Estimates for ideal, clean interfaces

{"compound": "Pb(110) on an Ag(110) substrate", "method": "estimated r²SCAN+rVV10", "work of separation [J/m²]": 1.52}
{"compound": "Fm-3m Ir2P(110) on P-3m1 Ag2F(10-10)", "method": "estimated r²SCAN+rVV10", "work of separation [J/m²]": 1.91}
{"compound": "NbIr(110) on an In4Se3(100) substrate", "method": "estimated r²SCAN+rVV10", "remark": "this method failed a lab check: work of separation", "work of separation [J/m²]": 2.55}
{"compound": "PdSe2(001) on a GaAs(100) substrate", "method": "estimated r²SCAN+rVV10", "work of separation [J/m²]": 0.54}
{"compound": "P21/m HfTe3(001) on Fd-3m Si(100)", "method": "estimated r²SCAN+rVV10", "remark": "this method failed a lab check: work of separation", "work of separation [J/m²]": 0.9}
{"compound": "Ca(001)/MoN(0001) (δ-MoN structure)", "method": "estimated r²SCAN+rVV10", "remark": "this method has passed no lab check, and failed one on pairs that react", "work of separation [J/m²]": 3.02}
{"compound": "Mg(0001) on a TbHg(100) substrate", "method": "estimated r²SCAN+rVV10", "work of separation [J/m²]": 1.71}
{"compound": "Li3NbO4(110) on a NaInSe2(11-20) substrate", "method": "estimated r²SCAN+rVV10", "work of separation [J/m²]": 0.71}
{"compound": "SrPd2(100) on an AgBr(100) substrate", "method": "estimated r²SCAN+rVV10", "remark": "this method failed a lab check: work of separation", "work of separation [J/m²]": 1.71}
{"compound": "AgMg(110) on B-ended MoB2(0001) (rhombohedral MoB2 structure)", "method": "estimated r²SCAN+rVV10", "remark": "this method has passed no lab check, and failed one on pairs that react", "work of separation [J/m²]": 2.53}
{"compound": "P63/mmc Tm(10-10) on P-3m1 BaMg2As2(10-11)", "method": "estimated r²SCAN+rVV10", "remark": "this method failed a lab check: work of separation", "work of separation [J/m²]": 1.36}
{"compound": "Au(110) on a HfS2(0001) substrate", "method": "estimated r²SCAN+rVV10", "remark": "this method failed a lab check: work of separation", "work of separation [J/m²]": 0.7}
{"compound": "Rh(111)/Ta2O5(100) (B-type pentoxide structure)", "method": "estimated r²SCAN+rVV10", "remark": "this method failed a lab check: a work of adhesion's change between two substrates", "work of separation [J/m²]": 1.25}
{"compound": "Rb2SnCl6(110) on a cubic HfO2(110) substrate", "method": "estimated r²SCAN+rVV10", "work of separation [J/m²]": 0.43}
{"compound": "TaNi2(001) on an Os(0001) substrate", "method": "estimated r²SCAN+rVV10", "work of separation [J/m²]": 5.05}
{"compound": "SrMg(110) on a SrGa4(112) substrate", "method": "estimated r²SCAN+rVV10", "work of separation [J/m²]": 1.41}